Neural-network predictions for materials that may not exist (not calculations)

[ML-r2SCAN+rVV10] ML WS2 on a CoSi2(111) electrode: unrelaxed work of separation W_sep = 0.36 J m-2
[ML-r2SCAN+rVV10] ML SnSe on an Ag(100) electrode: unrelaxed work of separation W_sep = 0.89 J m-2
[ML-r2SCAN+rVV10] monolayer ZrS3 on Ru(10-11): unrelaxed work of separation W_sep = 4.21 J m-2
[ML-r2SCAN+rVV10] ML WSSe (Se side down) on a Cu(111) electrode: unrelaxed work of separation W_sep = 0.73 J m-2
[ML-r2SCAN+rVV10] ML PdSe2 on a Pd(110) electrode: unrelaxed work of separation W_sep = 1.90 J m-2
[ML-r2SCAN+rVV10] ML ZrS3 on an Au(110) electrode: unrelaxed work of separation W_sep = 0.71 J m-2
[ML-r2SCAN+rVV10] ML WSi2N4 on an AuAl2(111) electrode: unrelaxed work of separation W_sep = 0.30 J m-2
[ML-r2SCAN+rVV10] ML SnS2 on an Al(100) electrode: unrelaxed work of separation W_sep = 7.55 J m-2